A fitted model's guesses for materials that may not exist:

ML-HSE06+SOC predicts that Si0.28125Ge0.71875/Si0.3125Ge0.6875 on Si(001) (remark: this method failed a lab check) has a conduction band offset of Si0.3125Ge0.6875 with respect to Si0.28125Ge0.71875 of -0.01 eV.
ML-HSE06+SOC predicts that GaSb/In0.3125Ga0.6875As0.1875Sb0.8125 on InAs(001) (remark: this method failed a lab check) has a conduction band offset of In0.3125Ga0.6875As0.1875Sb0.8125 with respect to GaSb of -0.32 eV.
ML-HSE06+SOC gives the Al0.5625Ga0.4375As0.625P0.0625Sb0.3125/Hg0.125Mg0.875S0.125Se0.875 heterojunction on a (110) Hg0.4375Cd0.5625S substrate (remark: this method failed a lab check) a conduction band offset of Hg0.125Mg0.875S0.125Se0.875 with respect to Al0.5625Ga0.4375As0.625P0.0625Sb0.3125 of -0.35 eV.
ML-HSE06+SOC predicts that the InAs/MgS0.8125Se0.125Te0.0625 heterojunction on a (110) In0.3125Ga0.6875As substrate (remark: this method failed a lab check) has a conduction band offset of MgS0.8125Se0.125Te0.0625 with respect to InAs of 1.12 eV.
ML-HSE06+SOC predicts that the AlAsSb (37.5% Sb)/In0.5Ga0.5As0.875P0.125 heterojunction on a (110) InP substrate (remark: this method failed a lab check) has a conduction band offset of In0.5Ga0.5As0.875P0.125 with respect to AlAs0.625Sb0.375 of -0.80 eV.
ML-HSE06+SOC gives the AlSb/In0.8125Al0.1875As0.125P0.875 heterojunction on a (110) Zn0.5625Mg0.4375Te substrate (remark: this method failed a lab check) a conduction band offset of In0.8125Al0.1875As0.125P0.875 with respect to AlSb of -1.15 eV.
ML-HSE06+SOC predicts that the GaAs/Cd0.125Mg0.875S0.4375Te0.5625 heterojunction on a (001) Zn0.03Cd0.97S substrate (remark: this method failed a lab check) has a conduction band offset of Cd0.125Mg0.875S0.4375Te0.5625 with respect to GaAs of 0.82 eV.
ML-HSE06+SOC gives the SiGe (90.625% Ge)/InAlP (87.5% In) heterojunction on a (001) GaAs substrate (remark: this method failed a lab check) a conduction band offset of In0.875Al0.125P with respect to Si0.09375Ge0.90625 of 0.05 eV.
ML-HSE06+SOC predicts that Zn0.5625Cd0.4375Se/GaAs0.8125Sb0.1875 on Ge(110) (remark: this method failed a lab check) has a conduction band offset of GaAs0.8125Sb0.1875 with respect to Zn0.5625Cd0.4375Se of 0.26 eV.
ML-HSE06+SOC gives the GaAs/GaP heterojunction on a (001) Ge substrate (remark: this method failed a lab check) a conduction band offset of GaP with respect to GaAs of -0.04 eV.
ML-HSE06+SOC predicts that the Ge/HgSe heterojunction on a (001) InP substrate (remark: this method failed a lab check) has a conduction band offset of HgSe with respect to Ge of -0.78 eV.
ML-HSE06+SOC gives the In0.75Ga0.25As0.8125Sb0.1875/ZnTe heterojunction on a (001) InP0.25Sb0.75 substrate (remark: this method failed a lab check) a conduction band offset of ZnTe with respect to In0.75Ga0.25As0.8125Sb0.1875 of 1.47 eV.
ML-HSE06+SOC predicts that the AlAsP (31.25% P)/AlInAs (43.75% Al) heterojunction on a (001) GaAs substrate (remark: this method failed a lab check) has a conduction band offset of Al0.4375In0.5625As with respect to AlAs0.6875P0.3125 of 0.06 eV.
ML-HSE06+SOC predicts that the Hg0.375Cd0.125Mg0.5Te/HgCdTe (18.75% Hg) heterojunction on a (001) MgTe substrate (remark: this method failed a lab check) has a conduction band offset of Hg0.1875Cd0.8125Te with respect to Hg0.375Cd0.125Mg0.5Te of -0.19 eV.
ML-HSE06+SOC gives In0.3125Al0.6875Sb/CdS0.875Te0.125 on MgSe0.3125Te0.6875(001) (remark: this method failed a lab check) a conduction band offset of CdS0.875Te0.125 with respect to In0.3125Al0.6875Sb of -1.17 eV.
ML-HSE06+SOC gives Al0.0625Ga0.9375As/In0.4375Al0.4375Ga0.125As0.8125Sb0.1875 on InP(001) (remark: this method failed a lab check) a conduction band offset of In0.4375Al0.4375Ga0.125As0.8125Sb0.1875 with respect to Al0.0625Ga0.9375As of 0.22 eV.
ML-HSE06+SOC predicts that the InP/InGaP (62.5% In) heterojunction on a (001) GaAs substrate (remark: this method failed a lab check) has a conduction band offset of In0.625Ga0.375P with respect to InP of 0.19 eV.
ML-HSE06+SOC predicts that the GaP/AlAsP (43.75% P) heterojunction on a (001) GaP substrate (remark: this method failed a lab check) has a conduction band offset of AlAs0.5625P0.4375 with respect to GaP of -0.56 eV.
ML-HSE06+SOC gives the InGaP (81.25% In)/GeSn (9.375% Sn) heterojunction on a (001) GaAs substrate (remark: this method failed a lab check) a conduction band offset of Ge0.90625Sn0.09375 with respect to In0.8125Ga0.1875P of -0.06 eV.
ML-HSE06+SOC gives the In0.9375Al0.0625As0.875Sb0.125/AlGaSb (68.75% Al) heterojunction on a (001) InAs substrate (remark: this method failed a lab check) a conduction band offset of Al0.6875Ga0.3125Sb with respect to In0.9375Al0.0625As0.875Sb0.125 of 1.28 eV.
ML-HSE06+SOC gives Si0.59375Ge0.40625/In0.1875Al0.8125P on Ge(110) (remark: this method failed a lab check) a conduction band offset of In0.1875Al0.8125P with respect to Si0.59375Ge0.40625 of 0.12 eV.
ML-HSE06+SOC gives Al0.0625Ga0.9375As/In0.125Al0.875As on In0.5Al0.5As(001) (remark: this method failed a lab check) a conduction band offset of In0.125Al0.875As with respect to Al0.0625Ga0.9375As of 0.43 eV.
ML-HSE06+SOC predicts that the InGaAs (81.25% In)/In0.875Ga0.125As0.5P0.5 heterojunction on a (001) InAs0.1875P0.8125 substrate (remark: this method failed a lab check) has a conduction band offset of In0.875Ga0.125As0.5P0.5 with respect to In0.8125Ga0.1875As of 0.22 eV.
ML-HSE06+SOC gives the GeSn (9.375% Sn)/Al0.5Ga0.5As0.75P0.25 heterojunction on a (001) GaAs substrate (remark: this method failed a lab check) a conduction band offset of Al0.5Ga0.5As0.75P0.25 with respect to Ge0.90625Sn0.09375 of 0.23 eV.
ML-HSE06+SOC gives the GaAsP (18.75% P)/Al0.75Ga0.25As0.75P0.25 heterojunction on a (001) InP substrate (remark: this method failed a lab check) a conduction band offset of Al0.75Ga0.25As0.75P0.25 with respect to GaAs0.8125P0.1875 of 0.23 eV.
ML-HSE06+SOC gives the Hg0.25Cd0.75S0.0625Te0.9375/CdTe heterojunction on a (001) CdTe substrate (remark: this method failed a lab check) a conduction band offset of CdTe with respect to Hg0.25Cd0.75S0.0625Te0.9375 of 0.41 eV.
ML-HSE06+SOC gives InAs/Hg0.5Zn0.5S on GaAs(001) (remark: this method failed a lab check) a conduction band offset of Hg0.5Zn0.5S with respect to InAs of -0.04 eV.
ML-HSE06+SOC gives the GaN/MgZnO (12.5% Mg) heterojunction on a (10−10) GaN substrate (remark: this method failed a lab check) a conduction band offset of Mg0.125Zn0.875O with respect to GaN of -0.20 eV.
ML-HSE06+SOC gives the AlGaN (12.5% Al)/In0.0625Al0.8125Ga0.125N heterojunction on a (0001) AlN substrate (remark: this method failed a lab check) a conduction band offset of In0.0625Al0.8125Ga0.125N with respect to Al0.125Ga0.875N of 0.63 eV.
ML-HSE06+SOC gives In0.1875Ga0.8125As/In0.375Al0.625P on AlAs(001) (remark: this method failed a lab check) a conduction band offset of In0.375Al0.625P with respect to In0.1875Ga0.8125As of 0.26 eV.
ML-HSE06+SOC predicts that the InGaP (25% In)/GaAsSb (56.25% Sb) heterojunction on a (110) Ge substrate (remark: this method failed a lab check) has a conduction band offset of GaAs0.4375Sb0.5625 with respect to In0.25Ga0.75P of -0.19 eV.
ML-HSE06+SOC gives Ge/In0.5Al0.5As0.375P0.625 on Hg0.6875Mg0.3125Se(001) (remark: this method failed a lab check) a conduction band offset of In0.5Al0.5As0.375P0.625 with respect to Ge of 0.64 eV.